ScTaO4 (P2/c), yttrium substituting for scandium / ML-r2SCAN with HSE06 band edges (remark: further charges may be stable) / E(0/−) - E_VBM 5.66 eV
NdCuSe2 (P21/c), zirconium substituting for neodymium / ML-DD-RSH-CAM (remark: further charges may be stable; 4f levels left out) / E(+/0) - E_VBM 1.44 eV